* amorphous Zn–In–W–O (32 at.% Zn, 10.8 at.% In, 2.3 at.% W and 55 at.% O): ML-r2SCAN+rVV10 (remark: a learned potential made the glass) per-atom formation energy -1.7 eV per atom
* C₉H₁₅ClN₂O₃ [P2₁], O vacancy defect, Δμ at the growth limit of lowest defect ΔHf: ML-r2SCAN with HSE06 band edges (remark: further charges may be stable) defect formation energy at mid-gap 0.9 eV
* Ru₃V in contact with a-SiO₂: ML-r2SCAN (remark: a learned potential made the glass) rigid work of separation 1.2 J/m2
* WAl₆Ba₄O₁₆ [I-43m]: ML-r2SCAN elastic shear modulus 37 GPa
* AlZnMg [Pnma]: ML-r2SCAN unscreened plasma frequency 6.3 eV
* crystalline CdTi in contact with a-ZrO₂, with 2 O/nm² at the interface: ML-r2SCAN (remark: a learned potential made the glass) rigid work of separation 3.6 J/m2
* amorphous Sn–Zn–Zr–O (26.7 at.% Sn, 8.3 at.% Zn, 1.1 at.% Zr and 63.9 at.% O): ML-r2SCAN (remark: a learned potential made the glass) total dielectric constant (electronic + ionic) 15
* CuRh₂O₄H [P2₁/m]: ML-r2SCAN+D4 predicted bandgap 1.0 eV
* junction between β-(In₀.₁₂₅Lu₀.₈₇₅)₂O₃ and β-(Al₀.₇₅Ga₀.₂₅)₂O₃ on a (001) β-Al₁.₅In₀.₅O₃ substrate: an ML model of a dielectric-dependent hybrid with spin–orbit coupling (remark: this method failed a lab check) VBM of β-In₀.₂₅Lu₁.₇₅O₃ relative to β-Al₁.₅Ga₀.₅O₃ 1.0 eV
* BaLaAuSeS2 [Cmcm], Mg on La's site, in the growth that favours it most: ML-r2SCAN+rVV10 with HSE06 band edges (remark: further charges may be stable) defect formation energy at mid-gap 0.6 eV
* ReCu₂O₆ (100) surface [Pnma]: ML-r2SCAN VBM depth below vacuum 7.2 eV
* VAgP₂Se₆ [P1], Ag interstitial migration, ion charge: 1, path: the easiest: ML-HSE06 on a learned potential's paths Em 0.4 eV
* Ba2As [I4/mmm], (100) surface: ML-r2SCAN γ_surf 0.4 J/m2
* BaMg₂P₂(0001)/rhombohedral CuAlO₂(01-12) stack: ML-r2SCAN+rVV10 with HSE06 band edges VBM of BaMg₂P₂ relative to CuAlO₂ 1.2 eV
* junction between InGaAs (In fraction 0.25) and AlP on a (001) GaP substrate: ML-HSE06 with spin–orbit coupling (remark: this method failed a lab check) VBM of In₀.₂₅Ga₀.₇₅As relative to AlP 1.4 eV
* Ba3As2S8 [P2/m]: ML-r2SCAN+rVV10 elastic shear modulus 16 GPa